Machine-learning estimates, not calculations

- zinc-blende GaP, yttrium replacing gallium complexed with niobium replacing gallium (Y_Ga–Nb_Ga): surrogate HSE06 (remark: shallow levels aren't counted) (1-/0) acceptor level below the conduction band 0.13 eV
- β-N4Si3, scandium replacing silicon complexed with magnesium replacing silicon (Sc_Si–Mg_Si): ML-HSE06 E_b (Mg_Si^1- + Sc_Si^1- -> (Mg_Si–Sc_Si)^2-, energy cost of separating the pair) -0.28 eV
- diamond cubic Si in Fd-3m, S on Si's site next to interstitial Mn: ML-HSE06 (remark: shallow levels aren't counted) (0/1+) donor level above the valence band 1.03 eV
- cubic diamond (C), niobium on a lattice site complexed with beryllium on a lattice site (Nb_C–Be_C): ML-predicted HSE06 E_b (neutral pair from neutral constituents, energy cost of separating the pair) 5.92 eV
- HfO4Zr in Pc, gallium replacing hafnium complexed with iron replacing hafnium (Ga_Hf–Fe_Hf), an ordered alloy: ML-HSE06 E_b (E_F = E_v + E_g/2, energy cost of separating the pair) -0.05 eV
- bixbyite In2O3 in Ia-3, fluorine interstitial defect complexed with silver replacing indium (F_i–Ag_In): ML-estimated HSE06 E_b (Ag_In^1- + F_i^1- -> (Ag_In–F_i)^2-, energy cost of separating the pair) 0.07 eV
- 4H-CSi in P63mc, chromium interstitial defect complexed with bismuth replacing silicon (Cr_i–Bi_Si): estimated HSE06 E_b (n-type limit, E_F = E_c, energy cost of separating the pair) 0.54 eV
- alpha-BeO, vacancy on the oxygen sublattice complexed with carbon replacing oxygen (V_O–C_O): estimated HSE06 E_b (C_O^1+ + V_O^2+ -> (C_O–V_O)^3+, energy cost of separating the pair) -0.54 eV